Values estimated by a neural network for known or invented materials:

We ran ML-r²SCAN+rVV10 on Ag3Rh2RuTe12 (space group P-3m1) and found that its shear sound velocity is 1.77 km s⁻¹.
When Hf2Ir9Zr (space group P4/mmm) is calculated with ML-r²SCAN, the 450 nm reflectance is 50.6 %.